Output of a DFT surrogate for possibly hypothetical materials (not calculations).

RbCr2OsO6 (Immm, no. 71) by ML-r2SCAN+U -> effective mass (holes) 3.4 mₑ
Na8Ir3RhPb2S12 (P-1, no. 2) by ML-DFT (r2SCAN) -> effective mass (holes) 1.82 mₑ
Sr6SiSn4SO18 (P2/c) by ML-DFT (r2SCAN) -> effective mass (holes) 3.6 mₑ
Sr2Ag2TeSF2 (P4mm, no. 99) by ML-DFT (r2SCAN) -> effective mass (holes) 0.79 mₑ